formula, space group, functional, formation energy [eV/atom]
Cd₃K₂Te₄, C2/c, ML-HSE, -0.81
Sn₄GePI, I4̄, ML-r2SCANh, -0.03
LaSc3Cu15Si6Au2, P4/mmm, ML-r²SCAN, -0.37
Sr₇Ba₂₄GeO₃₂, R3m, ML-r²SCAN, -2.74